Estimates, from a fitted model

Specification: ML-estimated modulus of compression of Rb3Al2In6BAs10, 30.8 GPa
Specification: ML-estimated formation energy of BiW3, 0.74 eV/atom
Specification: ML-estimated formation energy of Ta2Nd7, -0.09 eV/atom
Specification: ML-estimated point of fusion of Cr3S7I4, 620 K